Machine-learning estimates, not calculations

Formula  Case  Theory  Kinetic barrier to long-range diffusion [eV]
3C-SiC  Co interstitial carrying total charge +1  ML-r2SCAN  2.77